Surrogate-model predictions for materials that may not exist (not simulated directly)

Q: What does ML-r2SCAN+rVV10 give for the (11-1) surface of C5H2N2O6U (C2/c)?
A: The ionization potential (IP) is 7.4 eV.

Task: estimate the ML-r2SCAN+rVV10 result for orthorhombic ordered InSe<sub>0.5</sub>S<sub>0.5</sub> (Cmcm, no. 63).
Answer: shear modulus of elasticity 17 GPa